Estimated by a model fitted to DFT

We ran surrogate HSE06 on Si on Sc's site next to interstitial Ni in cubic Sc2O3 (space group Ia-3) and found that its pair binding energy (positive if bound) for (Si$_\text{Sc}$–Ni$_\text{i}$)[2+] from Si$_\text{Sc}$[1+] + Ni$_\text{i}$[1+] is 0.46 eV.